formula, functional, n-type Schottky barrier height [eV]
Ru(0001) on Ta2O5(111) (B-type pentoxide type), ML-r²SCAN+rVV10 with HSE06 band edges, 1.2
CuPd(110) on La2SiO5(100) (X1 oxyorthosilicate type), ML-r²SCAN+rVV10 with HSE06 band edges, 3.2
Sn(100) on LiGaO2(100) (β-NaFeO2 structure), ML-r²SCAN+rVV10 with HSE06 band edges, 1.6
Sr(111) on CaO(001) (rock salt type), ML-r²SCAN+rVV10 with HSE06 band edges, 1.4
CuAu(101) on Li2O(110) (antifluorite type), ML-r²SCAN+rVV10 with HSE06 band edges, 4.0
Pd(001) on ZnO(11−20) (wurtzite type), ML-r²SCAN+rVV10 with HSE06 band edges, 0.5
Au(001) on CaCO3(10−14) (calcite structure), ML-r²SCAN+rVV10 with HSE06 band edges, 4.4
Cu(111) on Sn-terminated SrSnO3(010) (orthorhombic perovskite type), ML-r²SCAN+rVV10 with HSE06 band edges, 1.0